About these data: all values are estimated by a machine-learned model of the named method and are neither calculated nor measured. Some random noise has been added.

As for the V(Si)–Nb(Ge) center in zinc-blende Si0.5Ge0.5 (alloy in an ordered configuration), the E_bind (energy cost of separating the pair) for neutral defects with ML-DFT-HSE06 comes out at about 3.1 eV.
If ML-DFT-HSE06 is used for N on Ge's site next to interstitial Cr in zinc-blende SiGe (F-43m, an ordered alloy), the resulting binding energy (positive if they attract) (between neutral defects) is 2.41 eV.
At the ML-DFT-HSE06 level, the binding energy of the complex (neutral pair from neutral constituents, > 0 is attractive) for a defect pair of an Ag substitutional and a Ga substitutional in diamond cubic Si is about 0.4 eV.
Applied to the Au(i)–Pt(i) complex in Si, ML-DFT-HSE06 gives the Eb (neutral defects, isolated defects minus complex) as 1.2 eV.
Modelling a Zr–Be defect pair (ZrSi–BeSi) in silicon with ML-DFT-HSE06, one finds that the binding energy E$_{b}$ (neutral defects, positive means attraction) is 1.8 eV.
With the ML-DFT-HSE06 functional, the incremental interstitial binding energy for a single vanadium interstitial held at a vacancy whose nearest neighbours include four Se in germanium (Ge) (remark: all defects neutral) works out to 1.2 eV.
For reference, the ML-DFT-HSE06 binding energy of the added interstitial for a complex of one vacancy and three Sn on adjoining lattice sites in diamond cubic Si (Fd-3m) after capturing the Cl interstitial (remark: all defects neutral) is 2.7 eV.
For an extra Hf atom between lattice sites trapped by the MgV complex in diamond-cubic Ge (Fd-3m), ML-DFT-HSE06 gives the capture energy (drop in energy on adding one neutral interstitial to the neutral cluster) as about 2.8 eV.
ML-DFT-HSE06 neutral-interstitial binding energy for a vacancy decorated with three Se on adjacent substitutional sites in diamond cubic Si with the Zr interstitial attached: 1.98 eV.
ML-DFT-HSE06 predicts the vacancy-dopant cluster binding energy (amount by which the neutral cluster lies below all its isolated neutral parts) for the Sn2BeV cluster in diamond cubic silicon (Fd3̄m, cubic) to be 3.4 eV.
Within ML-DFT-HSE06, the binding energy (positive if they attract) (between neutral defects) for a substitutional cadmium atom paired with a substitutional tellurium atom in Ge (germanium) comes to about 1.87 eV.
The short answer is that the ML-DFT-HSE06 capture energy (drop in energy on adding one neutral interstitial to the neutral cluster) for the Cu_i defect added to the vacancy-centred Ga4V cluster in diamond cubic Si (Fd-3m) is about 2.1 eV.
The short answer is that the ML-DFT-HSE06 vacancy-dopant cluster binding energy (amount by which the neutral cluster lies below all its isolated neutral parts) for a dopant-vacancy complex of composition CGe2V in Si (silicon) is 1.17 eV.
For a monovacancy with one As substituted in its first shell in α-Ge with a single Ti interstitial attached (remark: all defects neutral), the stepwise interstitial binding energy expected from ML-DFT-HSE06 is about 2.95 eV.
The ML-DFT-HSE06 prediction for the association energy (neutral pair from neutral constituents, positive = bound) of an interstitial Pd atom adjacent to an interstitial Zn atom in Si-I is 0.9 eV.
Result for a Zr dopant on a Ge site next to interstitial Li in zinc-blende Si₀.₅Ge₀.₅ (alloy with ordered site occupancy), ML-DFT-HSE06 level, binding energy (positive if they attract) (between neutral defects): about 0.7 eV.
